junction between Si0.4375Ge0.5625 and Si0.5Ge0.5 on GaAs(001) by ML-HSE06+SOC (remark: this method failed a lab check) => ΔEc (Si0.5Ge0.5 relative to Si0.4375Ge0.5625) -0.05 eV
In0.1875Ga0.8125As0.25Sb0.75/GaAs0.625Sb0.375 on InAs(001) by ML-HSE06+SOC (remark: this method failed a lab check) => ΔEc (GaAs0.625Sb0.375 relative to In0.1875Ga0.8125As0.25Sb0.75) -0.20 eV
junction between Si0.125Ge0.875 and AlAs on GaAs(001) by ML-HSE06+SOC (remark: this method failed a lab check) => ΔEc (AlAs relative to Si0.125Ge0.875) -0.05 eV
junction between InAs0.125P0.75Sb0.125 and In0.8125Al0.1875As0.875Sb0.125 on InAs(001) by ML-HSE06+SOC (remark: this method failed a lab check) => ΔEc (In0.8125Al0.1875As0.875Sb0.125 relative to InAs0.125P0.75Sb0.125) -0.09 eV
junction between Cd0.0625Mg0.9375Se0.75Te0.25 and Hg0.3125Mg0.6875Se on In0.9375Al0.0625As0.4375Sb0.5625(001) by ML-HSE06+SOC (remark: this method failed a lab check) => ΔEc (Hg0.3125Mg0.6875Se relative to Cd0.0625Mg0.9375Se0.75Te0.25) -0.90 eV
junction between InAs and In0.6875Ga0.3125As on In0.875Ga0.125As(001) by ML-HSE06+SOC (remark: this method failed a lab check) => ΔEc (In0.6875Ga0.3125As relative to InAs) 0.03 eV
In0.1875Ga0.8125As0.25Sb0.75/GaAs0.0625Sb0.9375 on InP(001) by ML-HSE06+SOC (remark: this method failed a lab check) => ΔEc (GaAs0.0625Sb0.9375 relative to In0.1875Ga0.8125As0.25Sb0.75) 0.29 eV
Al0.375Ga0.625N/Mg0.1875Zn0.8125O on GaN(0001) by ML-HSE06+SOC (remark: this method failed a lab check) => ΔEc (Mg0.1875Zn0.8125O relative to Al0.375Ga0.625N) -0.57 eV
GaAs0.0625Sb0.9375/In0.875Ga0.125As on In0.375Al0.625As(001) by ML-HSE06+SOC (remark: this method failed a lab check) => ΔEc (In0.875Ga0.125As relative to GaAs0.0625Sb0.9375) -0.95 eV
junction between MgS and Al0.6875Ga0.3125As on In0.625Al0.375As(001) by ML-HSE06+SOC (remark: this method failed a lab check) => ΔEc (Al0.6875Ga0.3125As relative to MgS) -0.30 eV
junction between In0.3125Ga0.6875P and InP on InP(001) by ML-HSE06+SOC (remark: this method failed a lab check) => ΔEc (InP relative to In0.3125Ga0.6875P) -0.19 eV
junction between In0.6875Ga0.3125P and In0.125Al0.8125Ga0.0625As0.8125P0.1875 on InP(001) by ML-HSE06+SOC (remark: this method failed a lab check) => ΔEc (In0.125Al0.8125Ga0.0625As0.8125P0.1875 relative to In0.6875Ga0.3125P) 0.29 eV
junction between In0.25Ga0.75As and AlP on In0.25Al0.75P(001) by ML-HSE06+SOC (remark: this method failed a lab check) => ΔEc (AlP relative to In0.25Ga0.75As) -0.16 eV
junction between Al0.125Ga0.875Sb and In0.0625Al0.4375Ga0.5As0.5Sb0.5 on In0.3125Ga0.6875Sb(110) by ML-HSE06+SOC (remark: this method failed a lab check) => ΔEc (In0.0625Al0.4375Ga0.5As0.5Sb0.5 relative to Al0.125Ga0.875Sb) -0.25 eV
junction between In0.1875Al0.6875Ga0.125As and GaP on Ge(110) by ML-HSE06+SOC (remark: this method failed a lab check) => ΔEc (GaP relative to In0.1875Al0.6875Ga0.125As) -0.03 eV
junction between Zn0.5Cd0.5Se and GaAs on InP(110) by ML-HSE06+SOC (remark: this method failed a lab check) => ΔEc (GaAs relative to Zn0.5Cd0.5Se) -0.14 eV